Estimated by a model fitted to DFT

Formula  Symmetry  Case  Functional  Remark  Result
CaF2  Fm-3m, No. 225  complex of Si incorporated on the Ca sublattice and a native F interstitial  ML-estimated HSE06  shallow levels aren't counted  (+/-) defect level below the bottom of the conduction band 2.48 eV
4H-SiC  -  complex of Ag incorporated on the C sublattice and Zr incorporated on the Si sublattice  ML-HSE06  -  pairing energy (positive means attraction) for Ag_C²⁻ + Zr_Si⁰ → (Ag_C-Zr_Si)²⁻ 0.88 eV